compound; symmetry; system; method; remark; result
Cu₂GePtSe₄; I4̄2m, #121; -; ML-hybrid DFT (HSE06); -; predicted band-gap energy 0.00 eV
B₁₂Be₁₂FeMg₂; P4̄n2, #118; -; ML-DFT (r2SCAN); without LO-TO splitting; highest-frequency Γ mode without LO–TO splitting 1040 cm⁻¹
Pd5Cd3; P4/mmm; -; ML-DFT (r2SCAN); -; shear modulus 43.1 GPa
Br₇Cl₃SSbY₃; P1̄, #2; -; ML-r2SCAN+rVV10; -; predicted band-gap energy 3.07 eV
magnesium metaphosphate (MgP₂O₆); C2/c, #15; arsenic at the oxygen position; ML-DD-RSH-CAM; further charges may be stable; (0/-) CTL above the VBM 6.37 eV
Cu₂Sn₉Y₃; Immm, #71; -; ML-DFT (r2SCAN); -; bulk elastic modulus 66 GPa
B₆Mn₂V; P6/mmm, #191; (101̄3) surface; an ML model of the study of adsorption in HSE06 (starting from r2SCAN's structures); -; HSE06 adsorption energy of CO -1.37 eV
indium strontium germanium oxide glass (In₀.₉₁Sr₀.₀₅Ge₀.₀₄O₁.₄₉₅); -; -; ML-r2SCAN+rVV10; a learned potential made the glass; mass density 6.67 g/cm3